Learned estimates of DFT results for possibly hypothetical materials (not calculations).

Calculations on Li_{Zn} in Mg₃ZnO₄ in P4/mmm, No. 123 (at the allowed chemical potentials that minimize its formation energy) with ML-r2SCAN with HSE06 band edges (remark: further charges may be stable) yield a formation energy (E_F = E_g/2) of -1.00 eV.
Calculations on melt-quenched amorphous S₅₀Si₃₆Ga₁₄ with ML-r2SCAN+D3 (remark: a learned potential made the glass) yield an E_form of -0.42 eV per atom.
With ML-r2SCAN+rVV10 with HSE06 band edges, we obtain for P4̄2₁m BaS₃ (001) on a P4₂/nmc ZrO₂ (100) substrate a band offset VBM(BaS₃) − VBM(ZrO₂) of 1.32 eV.
With ML-HSE06, we obtain for the (331) surface of Cs2SnF6 in Fm-3m (from the bulk band edges) an ionization potential (IP) of 10.21 eV.
With ML-r2SCAN on a learned potential's paths, we obtain for diffusion of interstitial Cu in CoCu₃ in I4/mmm, No. 139 (path: the easiest) a diffusion energy barrier of 0.10 eV.
Calculations on P₂O₅ (phosphorus(V) oxide) in C2/m, No. 12 with ML-r2SCAN and r2SCAN+rVV10 yield a low-frequency dielectric constant of 5.65.
Calculations on an I4/mmm WSi₂ (001) contact to Amm2 BaTiO₃ (100) with ML-r2SCAN+rVV10 with HSE06 band edges (remark: this method failed a lab check) yield an electron Schottky barrier of 0.29 eV.
With ML-r2SCAN+rVV10, we obtain for melt-quenched amorphous Se₈₁As₁₆S₃ (remark: a learned potential made the glass) a Young's modulus of 12.4 GPa.
With ML-r2SCAN+rVV10 with HSE06 band edges, we obtain for a Pm3̄n Nb₃Ge (100) contact to P3̄m1 HfS₂ (0001) (remark: this method failed a lab check) an electron Schottky barrier of 0.29 eV.
Calculations on CNO₂F₅ in P1̄, No. 2 with ML-r2SCAN yield a high-frequency dielectric constant ε_∞ (r2SCAN) of 1.94.
Calculations on K on Ba's site in BaZn(CO3)F2 in P63/m (in the growth that favours it most) with ML-r2SCAN with HSE06 band edges (remark: further charges may be stable) yield a formation energy (E_F = E_g/2) of -0.64 eV.
Calculations on Cs₂KPaO₄ in P2/m, No. 10 with ML-HSE06 yield an estimated energy gap of 4.05 eV.
Calculations on melt-quenched amorphous SiO₂-GeO₂-Y₂O₃ (molar ratio 43:40.7:16.3) with ML-r2SCAN+rVV10 (remark: a learned potential made the glass) yield an E_form of -2.75 eV per atom.
Calculations on platinum containing dissolved magnesium at 400 kelvin with ML-r2SCAN yield a Gibbs free energy of grain boundary segregation of -0.02 eV.
Calculations on K₂HfNi₃F₁₂ in P2₁2₁2₁, No. 19 with ML-r2SCAN yield an effective hole mass of 32.2 mₑ.
Calculations on PbSiS₃ in P2₁/c, No. 14 with ML-r2SCAN+rVV10 yield a shear modulus of 15.6 GPa.
With ML-r2SCAN with hybrid band edges, we obtain for a-Nb₀.₉In₀.₁Te₂.₄ on 4H-SiC (remark: a learned potential made the glass; this method failed a lab check) a conduction band offset (Nb₀.₉In₀.₁Te₂.₄ relative to 4H-SiC) of 0.43 eV.
Calculations on Ce₇Al₂₈PRu in I4/mmm, No. 139 with ML-r2SCAN yield a bulk modulus B_0 of 78 GPa.
With ML-r2SCAN, we obtain for the (20-23) surface of Hf3SiC2 in P63/mmc a work function Φ of 3.65 eV.
With ML-RPBE, we obtain for a Lu₄Mo₅Re₃(101̄1) slab in R3̄m, No. 166 a ΔE_O (RPBE) of -2.29 eV.
Calculations on a Mn₃Zr(110) slab in Fm3̄m, No. 225 with ML-r2SCAN yield a NH₃ adsorption energy (r2SCAN) of -1.05 eV.
With ML-r2SCAN, we obtain for the a-SiO₂/a-HfO₂ interface with Rb–Yb oxide interlayer (cation ratio 75:25) (remark: a learned potential made the glass; this method failed a lab check; the HfO2 is largely crystalline) a V_th shift of -1.751 V.
With ML-r2SCAN with HSE06 band edges, we obtain for Y3Ge5 on 3C-SiC(001) (remark: this method failed a lab check) an electron Schottky barrier of 0.31 eV.
With ML-r2SCAN, we obtain for TeAs₂₈Pd₁₁ in R3̄, No. 148 a heat of formation of -0.24 eV per atom.